Estimates, from a fitted model

For each compound: ML-estimated highest zone-centre phonon frequency [cm⁻¹]; ML-estimated melting temperature T_m [kelvin]
Ba2P4(SO6)3: 1249 950
ordered Cd0.2Zn0.4Hg0.4Te: 190 1100
Ba0.31Sr0.69MoO4: 897 1700
N3Cl8: 1072 200
ZnAlF5: 687 1100
ReSrH9 [P63/mmc]: 2093 670
BrNO [Pmmn]: 1511 270
PdSbO2 [R-3m]: 669 1200
Ag2Al3NaF12: 714 930
Al3Pd3I: 365 1300
HoSeCl: 245 1600
Sc3Cr5O12: 714 2500
LiSrBN2: 1788 1400
TiZn2Te4: 280 1100
GdH3C3O6: 2829 750
Yb0.15Ca0.85Pd2Al3: 380 1500